Values estimated by a neural network for materials that may not exist.

Calculations on amorphous Sb18Ga7Te13Se62 with ML-DFT-HSE06 (remark: a learned potential made the glass) yield an estimated bandgap energy with band tails omitted of 1.5 eV.
Calculations on MgNbRuIr (F4̄3m, #216) with ML-DFT-r2SCAN yield a compression modulus of 222 GPa.
Calculations on Ac₂Y₃Tl₃Pt₂O₁₆ (Cm, #8) with ML-DFT-r2SCAN yield a hole eff. mass of 3.0 m_e.
Calculations on Ru2In3 (P6422) with ML-DFT-PBEsol yield a G of 55 GPa.
Calculations on the C₇H₆CuF₃N₄O₃S(103̄) surface (P2₁, #4) (from the bulk band edges) with ML-DFT-HSE06 yield an E_vac − E_VBM of 6.4 eV.
With ML-DFT-r2SCAN, we obtain for Pt₄Ag₅Hf (Cmcm, #63) an estimated band-gap energy of 0.0 eV.
With ML-r²SCAN+rVV10, we obtain for the Nb(110)/N-terminated ε-Fe2N-structured Ta₂N(1̄21̄1) interface (remark: this method failed a lab check) an ideal work of separation of 4.2 J/m2.
Calculations on the a-Si₀.₉Al₀.₁O₁.₄₂N₀.₃₅–GaN interface with ML-r²SCAN with hybrid band edges (remark: a learned potential made the glass; this method failed a lab check) yield a barrier height for electrons going from GaN to Si₀.₉Al₀.₁O₁.₄₂N₀.₃₅ of 3.6 eV.
Calculations on the CuAu(101)/cubic perovskite-structured KMgF₃(110) interface with ML-r²SCAN+rVV10 with HSE06 band edges yield a Schottky barrier height for electrons of 3.9 eV.
With ML-DFT-r2SCAN, we obtain for Ti₅IrPd₄ (P4/mmm, #123) a resistivity ρ at 300 K of 32 μΩ cm.
Calculations on amorphous Al40Hf37Si23 oxynitride with 10% N with ML-r²SCAN+rVV10 (remark: a learned potential made the glass) yield a formation energy of -3.1 eV per atom.
With ML-DFT-r2SCAN, we obtain for NaTaSi₂₁Se₃₆S₁₀ (C2/c, #15) a r2SCAN high-frequency relative permittivity of 4.7.
With ML-r²SCAN+D3, we obtain for a-Te₈₈S₁₂ (at.%) (remark: a learned potential made the glass) an estimated bandgap energy with band tails omitted of 0.9 eV.
With ML-r²SCAN+rVV10, we obtain for a-(In₂O₃)₀.₇₄₅(ZnO)₀.₁₈₂(Ga₂O₃)₀.₀₇₃ (remark: a learned potential made the glass) a density of 6.7 g/cm³.
With ML-DFT-r2SCAN, we obtain for the MgB₂S₄O₁₆(001) surface (C2/c, #15) (from the bulk band edges) an E_vac − E_VBM of 9.8 eV.
With ML-r²SCAN with hybrid band edges, we obtain for the a-Ti₀.₉Sr₀.₁O₁.₉₅–Ga₂AsP interface (remark: a learned potential made the glass; this method failed a lab check) a barrier height for electrons going from Ga₂AsP to Ti₀.₉Sr₀.₁O₁.₉₅ of 0.3 eV.
With ML-r²SCAN+rVV10, we obtain for Tl2Mg3Cl8 (C2/m) a hole eff. mass of 1.5 m_e.
Calculations on Cu(111) on Y2Si2O7(110) (thortveitite structure) with ML-r²SCAN+rVV10 with HSE06 band edges yield a Schottky barrier height for electrons of 2.6 eV.
Calculations on the InₓAl₁₋ₓAs (x = 0.5)/GaAs₁₋ₓSbₓ (x = 0.5) interface, strained to InP (001) with ML-HSE06 + spin-orbit coupling (remark: this method failed a lab check) yield a barrier height for electrons going from In₀.₅Al₀.₅As to GaAs₀.₅Sb₀.₅ of 0.0 eV.
Calculations on the CaSiGe(001) surface (Cm, #8) with ML-DFT-r2SCAN yield a surface energy per unit area of 0.7 J/m2.
Calculations on an aluminum antisite on the barium site in BaAl₂Te₄ (P4/nbm, #125) (at the chemical potential limit most favorable to the defect) with ML-r²SCAN+rVV10 with HSE06 band edges (remark: further charges may be stable) yield a defect formation enthalpy with the Fermi energy at midgap of 1.8 eV.
With ML-r²SCAN, from the Fermi surface, we obtain for Cs₄CN (P2₁/c, #14) an average Drude plasma frequency of 1.5 eV.
Calculations on the (112) surface of Rh2WTaReOs3 (Pmm2) with ML-DFT-r2SCAN yield a surface energy per unit area of 3.0 J/m2.
With ML-DFT-r2SCAN, we obtain for amorphous Ni61B20H10Mo9 (remark: a learned potential made the glass) a density of 8.2 g/cm³.